Machine-learning estimates, not calculations

Compound	Method	Remark	Work of separation [J/m²]
ZrRu(100) (Pm-3m) on RbLuS2(10-11) (R-3m)	estimated r2SCAN+rVV10	this method failed a lab check: work of separation	1.3
Ti2O3(0001) (R-3c) on YNiBi(110) (F-43m)	estimated r2SCAN+rVV10	this method failed a lab check: work of separation	1.9